Predictions of a model fitted to DFT for real and hypothetical materials

[ML-r²SCAN] BaCa2O8P2 (space group #148): elastic shear modulus = 45 GPa
[ML-r²SCAN+U] C2CuFeO6(20-3) (space group #5): E_vac − E_VBM = 6.2 eV
[ML-r²SCAN0] GeLu2Mg3O12Ti2 (space group #142): E_form = -3.2 eV per atom
[ML-r²SCAN+rVV10] AlF7Pd (space group #14): estimated E_g = 1.4 eV
[ML-r²SCAN] CaMg3N4Si(211) (space group #88), from the bulk band edges: E_vac − E_VBM = 4.1 eV
[ML-r²SCAN] B in Ni at 600 K: free energy of grain boundary segregation = -1.6 eV
[ML-r²SCAN with HSE06 band edges] dimagnesium titanate (space group #91), Li_Mg defect (remark: further charges may be stable): acceptor ionization energy (0/-1) = 1.2 eV
[ML-r²SCAN+rVV10] CaMg4Te5(211) (space group #82): specific surface energy = 0.5 J/m2